Predictions of a model fitted to DFT for known or invented materials (not first-principles results).

Compound	Space group	System	Theory	Remark	Result
rhombohedral W3Ta4Ca3O17	R3m, No. 160	-	ML-PBEsol + spin-orbit coupling	-	bulk resistivity at room temperature 85 μΩ cm
tetragonal YPO4	I41/amd, No. 141	Zr-for-Y substitution (Zr_Y)	ML-r2SCAN with HSE06 band edges	further charges may be stable	donor level (+1/0) above E_v 5.16 eV
monoclinic Ir2Co4In6La3	P21/c, No. 14	(001) surface plane	ML-r2SCAN	-	surface energy γ 1.07 J m⁻²
Na4Cr2S8·3H2O	Fdd2	-	ML-r2SCAN	-	bulk modulus B 19.2 GPa